Output of a DFT surrogate for materials that may not exist:

Calculations on LaAsO4 (space group I41/a) with ML-r2SCAN, quasi-harmonic to first order yield a mean linear thermal expansion coefficient at 300 K from r2SCAN of 6.7 ppm/K.

Calculations on BaY2Te4 (space group Pnma) with ML-r²SCAN yield a directionally averaged lattice thermal conductivity κ$_{l}$ at 300 K for a monoisotopic composition (Peierls–Boltzmann equation, r2SCAN) of 1.66 W/(m K).

Calculations on NaBi$_{3}$Se$_{5}$ (space group No. 12) with ML-r2SCAN+rVV10 yield a static dielectric constant of 77.

With ML-HSE06 + spin-orbit coupling, we obtain for AlAs0.625Sb0.375/Ge on InP(001) (remark: this method failed a lab check) a barrier height for electrons going from AlAs$_{0.625}$Sb$_{0.375}$ to Ge of -0.50 eV.

Calculations on Mg$_{3}$Ag$_{4}$In (space group No. 123) with ML-r²SCAN yield an E$_{form}$ of -0.18 eV atom⁻¹.

Calculations on BaTeO$_{3}$ (barium tellurite) (space group No. 76) with ML-r2SCAN and HSE06 yield an ion-clamped dielectric constant of 3.42.

With ML-r2SCAN+rVV10, we obtain for BeCdSnAs$_{2}$Po (space group No. 10) a bulk modulus B$_{0}$ of 49.6 GPa.

Calculations on glassy Ta$_{19}$Sb$_{17}$Se$_{41}$Te$_{23}$ with ML-r2SCAN with HSE06's shift (remark: a learned potential made the glass; this method failed a lab check) yield a predicted E$_{g}$ (Tauc) of 1.27 eV.

Calculations on a Pt$_{3}$Te$_{4}$/gallium antimonide (100) stack with ML-r2SCAN with HSE06 band edges (remark: this method failed a lab check) yield an n-SBH of 0.56 eV.

With ML-r2SCAN+rVV10, we obtain for titanium aluminide (101) on rock salt-type vanadium carbide (110) (remark: this method failed a lab check) a W$_{sep}$ of 4.91 J/m^2.

Calculations on Ca$_{2}$Zr$_{4}$C$_{3}$S$_{3}$(0 0 1) surface (space group No. 6) with ML-r²SCAN yield a work function φ of 2.76 eV.

With ML-r2SCAN+rVV10, we obtain for glassy 63.4ZnO–27.3SiO$_{2}$–9.3Ga$_{2}$O$_{3}$ (mol%) (remark: a learned potential made the glass) a mass density ρ$_{m}$ of 4.49 g/cc.

With ML-r²SCAN, we obtain for La$_{3}$Pt$_{4}$Si$_{4}$ (space group No. 71) a plasma energy of 3.59 eV.

With ML-r2SCAN+rVV10 with HSE06 band edges, we obtain for Mo substituting for Mg in YMgAlSe$_{4}$ (space group No. 74) (remark: further charges may be stable) a (+1/0) thermodynamic transition level above the valence band edge of 0.92 eV.

Calculations on ML zirconium trisulfide on a tungsten disilicide (110) electrode with ML-r2SCAN+rVV10 yield a rigid work of separation of 1.77 J/m^2.

Calculations on MgVNi$_{14}$ (space group No. 123) with ML-r²SCAN yield an E$_{form}$ of -0.04 eV atom⁻¹.

Calculations on sodium chloride (100) contacted by LiPb (11$\bar{2}$0) with ML-r2SCAN+rVV10 with HSE06 band edges (remark: this method failed a lab check) yield an n-SBH of 1.73 eV.

Calculations on a neutral Ga vacancy in MgNi2Ga2 (space group P-3m1) (Ga-rich) with ML-r²SCAN yield a formation energy of 2.28 eV.

With ML-r²SCAN, we obtain for the (11-20) surface of CdInAsS (space group R3m) an ionization energy of 5.47 eV.

Calculations on BeGa$_{2}$Se$_{4}$ (space group No. 164) with ML-r2SCAN+rVV10 (remark: without LO-TO splitting) yield a highest phonon wavenumber at q = 0 (without LO–TO splitting) of 548 cm^-1.

With ML-r2SCAN+rVV10, we obtain for a barium germanate (001)/titanium nitride (100) stack (remark: this method failed a lab check) a W$_{sep}$ of 0.88 J/m^2.

With ML-r2SCAN+rVV10 with HSE06 band edges, we obtain for ML bismuth telluride on a cadmium (10$\bar{1}$0) electrode (remark: this method failed a lab check) an n-SBH of -0.74 eV.

With ML-r²SCAN, we obtain for a dilute Sn solute in Ag (elemental silver) (space group No. 194) an enthalpy of dissolution of the solute from its elemental form of 0.04 eV.

With ML-r²SCAN, we obtain for ZrMo$_{8}$Pb$_{2}$O$_{28}$ (space group No. 46) a modulus of elasticity in shear of 35.4 GPa.